Rough figures, taken from calculations and perturbed at random

Compound  Symmetry  System  Functional  Remark  (2+/+) double donor level above the valence band [eV]
HfZrO4  Pc  Y on Hf's site next to Y on Zr's site, an ordered alloy  approximate HSE06 hybrid DFT  the host may rearrange around Y_Hf–Y_Zr(+2); the host may rearrange around Y_Hf–Y_Zr(+1)  0.44